Estimates for ideal, clean interfaces

Within ML-predicted r²SCAN+rVV10, a Ni$_3$Si(100)/HfS$_3$(001) stack (remark: this method failed a lab check: work of separation) is found to have an interfacial work of separation of 2.2 J/m2.

Within ML-predicted r²SCAN+rVV10, a Ni$_2$B(101)/SiC$_2$N$_4$(110) stack (remark: this method failed a lab check: work of separation) is found to have an interfacial work of separation of 0.6 J/m2.

Within ML-predicted r²SCAN+rVV10, a CdBr$_2$(0001) [4H polytype]/MgTe$_2$O$_5$(010) stack is found to have an interfacial work of separation of 0.2 J/m2.

P4/mmm FePt(001) on R-3m CuInO2(11-20) was studied in ML-predicted r²SCAN+rVV10 (remark: this method failed a lab check: work of separation), where its interfacial work of separation equals 2 J/m2.

P-3m1 Ta2C(01-11) on Cmcm CaPtO3(010) was studied in ML-predicted r²SCAN+rVV10 (remark: this method failed a lab check: work of separation), where its interfacial work of separation equals 3 J/m2.

a ZrH$_2$(101)/Tb$_2$O$_2$Te(103) stack was studied in ML-predicted r²SCAN+rVV10 (remark: this method failed a lab check: work of separation), where its interfacial work of separation equals 1.2 J/m2.

Within ML-predicted r²SCAN+rVV10, a RuO$_2$(100)/GeSe(100) stack (remark: this method failed a lab check: work of separation) is found to have an interfacial work of separation of 1.3 J/m2.

Within ML-predicted r²SCAN+rVV10, a Nb$_2$C(011)/InSe(0001) [P6$_3$/mmc] stack (remark: this method failed a lab check: work of separation) is found to have an interfacial work of separation of 1.4 J/m2.

Within ML-predicted r²SCAN+rVV10, Fm-3m Pt(110) on Fd-3m C(111) (remark: this method failed a lab check: work of separation) is found to have an interfacial work of separation of 4.9 J/m2.

a Nb$_5$Te$_4$(110)/Ag$_3$Sn(001) stack was studied in ML-predicted r²SCAN+rVV10, where its interfacial work of separation equals 0.8 J/m2.

Within ML-predicted r²SCAN+rVV10, a Pt$_2$Si(101)/Sr$_2$NI(0001) stack (remark: this method failed a lab check: work of separation) is found to have an interfacial work of separation of 0.5 J/m2.

an AlInP$_2$(112) [zincblende (110)]/CaF$_2$(110) stack was studied in ML-predicted r²SCAN+rVV10, where its interfacial work of separation equals 1.1 J/m2.

Within ML-predicted r²SCAN+rVV10, a Ti$_3$AlC$_2$(0001)/NdSe(100) stack is found to have an interfacial work of separation of 2.1 J/m2.

Within ML-predicted r²SCAN+rVV10, a TaSe$_3$(001)/ScAl$_3$(110) stack is found to have an interfacial work of separation of 1.5 J/m2.

Within ML-predicted r²SCAN+rVV10, a ScPd$_3$(110)/Ti$_3$AlC$_2$(0001) stack is found to have an interfacial work of separation of 4.3 J/m2.

Within ML-predicted r²SCAN+rVV10, P42/mnm TaO2(100) on I4/mmm Ba2ZrS4(001) (remark: this method failed a lab check: work of separation) is found to have an interfacial work of separation of 0.9 J/m2.